| Compound | Symmetry | System | Functional | Result |
|---|---|---|---|---|
| Au<sub>2</sub>CoSiTe<sub>4</sub> | I-42m | - | ML-r²SCAN+rVV10 | estimated smallest same-k valence-to-conduction gap with SOC 0.34 eV |
| AgCu(NbO<sub>4</sub>)<sub>2</sub> | P-1 | - | ML-r²SCAN shifted to the HSE06 gap | optical birefringence (λ → ∞) 0.82 |
| NaAlNpN3 | P-1 | - | ML-r²SCAN shifted to the HSE06 gap | α<sub>dir</sub>(589 nm) 0.6 per μm |
| RaCaMgO<sub>3</sub> | R3m | at 300 kelvin | ML-r2SCAN | median v<sub>g</sub> (heat carriers) 2.65 km/s |
| HfNbGeC | P-3m1 | - | ML-r2SCAN | elastic tensor component C<sub>33</sub> 306 GPa |
| Ba2CaCrO6 | P21/c | - | ML-r2SCAN | Young's modulus (Y) 135 GPa |
| KTlCl<sub>2</sub> | R-3m | - | ML-r²SCAN+rVV10 shifted to the HSE06 gap | real refractive index (589 nm) 1.85 |
| Cr<sub>3</sub>Ta<sub>7</sub>O<sub>19</sub> | Pm | - | ML-r2SCAN | elastic tensor component C<sub>11</sub> 323 GPa |
| FeCr<sub>2</sub>GeS<sub>8</sub> | Cmmm | - | ML-r²SCAN+U | spin polarization at the Fermi level 46 % |
| Ni<sub>2</sub>(BO<sub>3</sub>)F | Pnma | - | ML-r²SCAN shifted to the HSE06 gap | α<sub>dir</sub>(589 nm) 0.0 per μm |
| NaAc<sub>2</sub>CoO<sub>6</sub> | I4/mmm | - | ML-r²SCAN+U shifted to the HSE06 gap | refractive index along the c axis at 589 nm 2.93 |
| Na8SrCa3Co3Pt6 | P4/mmm | - | ML-r2SCAN | ε<sub>2</sub> at 1.25 eV excluding the intraband (Drude) term 21.5 |